These calculated values have been blurred a little, so none is exact

| Crystal | Space group | Case | Functional | Remark | Result |
|---|---|---|---|---|---|
| monoclinic HfO2 | - | Mg_Hf-N_O pair | approximate HSE06 | - | stabilization energy of the pair in Mg_Hf(-2) + N_O(+2) → Mg_Hf–N_O(0) 1.58 eV |
| diamond cubic Si | Fd-3m | one Al atom in place of a host Si atom next to In occupying one Si site | approximate HSE06 | - | Fermi-level-dependent binding energy at mid-gap -0.1 eV |
| corundum (Al2O3) | - | C substituting for O beside a C atom occupying an O site | approximate HSE06 | C_O–C_O(+6) may not be converged; a level of C_O–C_O may be missing | binding energy of the pair in charge state +6 0.51 eV |